Rough figures, taken from calculations and perturbed at random

formula, space group, system, method, remark, result
wurtzite GaN, P63mc, As on N's site next to C on N's site, approximate HSE06, -, "energy lowering upon pairing, As_N(+1) + C_N(+1) → As_N–C_N(+2) 1 eV"
monoclinic HfO2, P21/c, complex of a Lu_Hf substitution and tantalum on the hafnium site, approximate HSE06, -, binding energy with the Fermi level at mid-gap 0.53 eV
diamond cubic Si, -, In_Si-In_Si pair, approximate HSE06, -, charge-conserving binding energy for In_Si(0) + In_Si(0) → In_Si–In_Si(0) 0.84 eV
tetragonal SrTiO3, -, niobium in place of one titanium atom beside lanthanum substituting for strontium, approximate HSE06, "sensitive to the host's soft mode; the perfect host can distort, which the reference lacks", binding energy (positive if they attract) (between neutral defects) -0.24 eV
tungstenite (WS2), P63/mmc, nearest-neighbor pair of a missing W atom and Cl at a S site, approximate HSE06, -, Fermi-level-dependent binding energy at mid-gap 2.21 eV
wurtzite AlN, -, substitutional Ge on the Al sublattice paired with an Y_Al substitution, approximate HSE06, -, pair binding energy (Ge_Al(+1) + Y_Al(0) → Ge_Al–Y_Al(+1)) 0.08 eV
zinc-blende GaP, -, Cd-on-Ga substitution in the first coordination shell of the N_P substitutional defect, approximate HSE06, -, complex binding energy for total charge -1 0.76 eV